Machine-learning estimates, not calculations

Crystal, Functional, Remark, Work of separation [J/m²]
film of CuAu(101) on fluorite-structured SrF2(111), ML-r²SCAN+rVV10, this method failed a lab check: a work of adhesion's change between two substrates, 0.46
film of orthorhombic Ir2Si(010) on tetragonal TiGa3(112), ML-r²SCAN+rVV10, -, 3.87
Ti(0001) on NiGe(011) (MnP structure), ML-r²SCAN+rVV10, "this method has passed no lab check, and failed one on pairs that react", 3.8
film of cubic Nb3Al2C(100) on orthorhombic Sr3SiO(010), ML-r²SCAN+rVV10, this method failed a lab check: work of separation, 2.04
film of cubic LuS(100) on orthorhombic Li2PdO2(001), ML-r²SCAN+rVV10, this method failed a lab check: work of separation, 2.04
film of cubic ScPd3(100) on cubic GaAs(100), ML-r²SCAN+rVV10, this method failed a lab check: work of separation, 2.82
film of cubic Nb3Au(100) on orthorhombic AlGaN2(100) [wurtzite (11-20)], ML-r²SCAN+rVV10, this method failed a lab check: work of separation, 3.38
film of orthorhombic Cu3Al(100) on rhombohedral Bi4Te3(10-14), ML-r²SCAN+rVV10, this method failed a lab check: work of separation, 1.26